{"formula": "PbAmCrEuO6", "sg": "#216", "xc": "ML-HSE06", "estimated band gap [eV]": 0.09}
{"formula": "Ru(0001)/monolayer TiS3 junction", "xc": "ML-r2SCAN+rVV10 with HSE06 band edges", "remark": "this method failed a lab check", "barrier height ΦBn [eV]": 0.09}
{"formula": "amorphous Ge–Si–Se (4 at.% Ge, 85 at.% Si and 11 at.% Se)", "xc": "ML-r2SCAN+D3", "remark": "a learned potential made the glass", "ΔE_form [eV per atom]": -0.34}
{"formula": "HfGa2CaO6", "sg": "#15", "xc": "ML-r²SCAN", "effective mass of electrons [mₑ]": 0.42}